Machine-learning estimates, not calculations

At the ML-estimated HSE06 hybrid DFT level, a P–La defect pair (P(Hf)–La(Hf)) in HfSiO4 (I4_1/amd) (remark: shallow levels aren't counted) shows a trap depth E_c − E_t (2-/4-) of 1.04 eV.

According to surrogate HSE06 hybrid DFT, a vacancy–Ge defect pair (V(B)–Ge(B)) in h-BN (P6_3/mmc) has a complex binding energy for (Ge(B)–V(B))^{-} from Ge(B)^{0} + V(B)^{-} (isolated defects minus complex) of 2.81 eV.

At the ML-HSE06 hybrid DFT level, diffusion of Ga-site La via Ga vacancies in β-Ga2O3 (q = -3) shows a migration barrier of 2.49 eV.

At the surrogate HSE06 hybrid DFT level, a Cl–vacancy defect pair (Cl(i)–V(O)) in quartz-type GeO2 shows a complex binding energy for (V(O)–Cl(i))^{2+} from V(O)^{+} + Cl(i)^{+} (isolated defects minus complex) of 1.2 eV.

At the surrogate HSE06 hybrid DFT level, Cu on Hf's site next to interstitial vanadium (V, which isn't a vacancy) in HfO2 (Pca21) shows a complex binding energy for (Cu(Hf)–vanadium(i))^{+} from Cu(Hf)^{2-} + vanadium(i)^{3+} (isolated defects minus complex) of 2.53 eV.

At the surrogate HSE06 hybrid DFT level, P on Be's site next to interstitial Fe in wurtzite BeO (P63mc) shows a complex binding energy for (P(Be)–Fe(i))^{2-} from P(Be)^{-} + Fe(i)^{-} (isolated defects minus complex) of 2.69 eV.

At the ML-estimated HSE06 hybrid DFT level, Li on Al's site next to P on N's site in wurtzite AlN (P63mc) (remark: shallow levels aren't counted) shows a trap depth E_c − E_t (2+/0) of 3.91 eV.

According to estimated HSE06 hybrid DFT, a vacancy–Ge defect pair (V(Zr)–Ge(Hf)) in ordered Hf0.5Zr0.5O2 (Pc) (ordered alloy) has a complex binding energy for (Ge(Hf)–V(Zr))^{-} from Ge(Hf)^{0} + V(Zr)^{-} (isolated defects minus complex) of 0.6 eV.

According to ML-r2SCAN meta-GGA, Ta hopping between interstitial positions in zinc-blende BAs (q = +2) has a migration barrier of 2.79 eV.

At the ML-HSE06 hybrid DFT level, In on Zr's site next to Ta on Zr's site in monoclinic ZrO2 (P21/c) shows a complex binding energy for (In(Zr)–Ta(Zr))^{+} from In(Zr)^{0} + Ta(Zr)^{+} (isolated defects minus complex) of 0.09 eV.

At the surrogate HSE06 hybrid DFT level, a Ge–As defect pair (Ge(Ti)–As(O)) in rutile (TiO2) (remark: shallow levels aren't counted) shows a trap depth E_c − E_t (7+/5+) of 2.4 eV.

At the ML-estimated HSE06 hybrid DFT level, interstitial Cl next to interstitial Cu in diamond cubic Si (Fd-3m) shows a complex binding energy for (Cl(i)–Cu(i))^{2+} from Cl(i)^{+} + Cu(i)^{+} (isolated defects minus complex) of -0.06 eV.

At the ML-estimated r2SCAN meta-GGA level, Ge hopping between interstitial positions in bixbyite Sc2O3 (q = +2) shows a migration barrier of 1.6 eV.

At the surrogate HSE06 hybrid DFT level, As on C's site next to Cl on C's site in 4H-SiC (P63mc) shows a complex binding energy for (As(C)–Cl(C))^{4+} from As(C)^{+} + Cl(C)^{3+} (isolated defects minus complex) of -1.27 eV.

According to ML-predicted HSE06 hybrid DFT, a K–Ag defect pair (K(Ga)–Ag(Ga)) in GaN has a complex binding energy for (Ag(Ga)–K(Ga))^{3-} from Ag(Ga)^{-} + K(Ga)^{2-} (isolated defects minus complex) of -0.29 eV.

At the ML-estimated r2SCAN meta-GGA level, Ga hopping between interstitial positions in bixbyite Y2O3 (q = -1) shows a migration barrier of 1.06 eV.

According to ML-predicted HSE06 hybrid DFT, a Ta–B defect pair (Ta(Al)–B(Al)) in alpha-Al2O3 has a complex binding energy for (B(Al)–Ta(Al))^{2-} from B(Al)^{2-} + Ta(Al)^{0} (isolated defects minus complex) of 1.93 eV.

At the ML-r2SCAN meta-GGA level, Sn hopping between interstitial positions in CdTe (q = +1) shows a migration barrier of 0.72 eV.

According to ML-predicted HSE06 hybrid DFT, a vacancy–Hf defect pair (V(Mg)–Hf(Mg)) in MgO has a complex binding energy for (Hf(Mg)–V(Mg))^{0} from Hf(Mg)^{2+} + V(Mg)^{2-} (isolated defects minus complex) of 1.96 eV.

At the ML-estimated r2SCAN meta-GGA level, As hopping between interstitial positions in ZnO (q = -1) shows a migration barrier of 1.12 eV.

At the surrogate HSE06 hybrid DFT level, a Sn–Al defect pair (Sn(La)–Al(La)) in hexagonal La2O3 (P-3m1) shows a complex binding energy for (Al(La)–Sn(La))^{-} from Al(La)^{0} + Sn(La)^{-} (isolated defects minus complex) of 0.24 eV.

At the surrogate r2SCAN meta-GGA level, Zn hopping between interstitial positions in cuprite Cu2O (q = +2) shows a migration barrier of 0.32 eV.

At the ML-estimated HSE06 hybrid DFT level, a C–Be defect pair (C(O)–Be(Si)) in sinoite (Si2N2O) (remark: shallow levels aren't counted) shows a trap level E_t − E_v (+/0) of 1.43 eV.

At the ML-estimated HSE06 hybrid DFT level, a Li–C defect pair (Li(i)–C(Ga)) in GaAs (remark: shallow levels aren't counted) shows a trap level E_t − E_v (2+/0) of 0.79 eV.